Properties predicted by machine learning for known or invented materials:

When Rb₂Ga₃ (I4/mmm) is calculated with ML-r2SCAN meta-GGA, the valence-band Fröhlich constant is 0.45.

When As at an interstitial site (Asᵢ) in scandium(III) oxide (R-3c) is calculated with ML-r²SCAN, against HSE06's band edges, the depth ΔE of the deepest defect level from the closer of Ec and Ev is 2.93 eV.